Please note that all values here are machine-learned estimates of the indicated method's results, not actual calculations or measurements. Some random noise has been added.

In the surrogate DFT (r2SCAN) description of an extra Co atom between lattice sites at the buried interface of YRh5-covered Ge(111) (remark: an idealized interface), the interfacial segregation energy is about -2.0 eV.
Using surrogate hybrid DFT (HSE06), we find that the full dissociation energy (cost of separating the cluster into a vacancy and individual dopants, all neutral) for a vacant site bordered by two Ga and one Bi in substitutional positions in diamond cubic Si (Fd-3m) is 4.7 eV.
Using surrogate hybrid DFT (HSE06), we find that the binding energy of the added interstitial for Ti at an interstitial site held at a vacancy with one N on neighbouring lattice sites in Ge (remark: all defects neutral) is about 4.4 eV.
Our surrogate DFT (r2SCAN) estimate of the interface segregation energy for Te at a site normally held by Si placed at the V3Ge (relaxed from COD 1538974)-on-Si(001) interface (remark: an idealized interface) is -1.62 eV.
Going by surrogate DFT (r2SCAN), the interface segregation energy for the Te_Ge substitutional defect at the plane of contact between WSi2 and Ge(001) (remark: an idealized interface) should be -2.00 eV.
Entry for the N_Si–Cᵢ center in zincblende Si₀.₅Ge₀.₅ (atomically ordered alloy): surrogate hybrid DFT (HSE06) binding energy (positive if they attract) (between neutral defects) = about 2.7 eV.
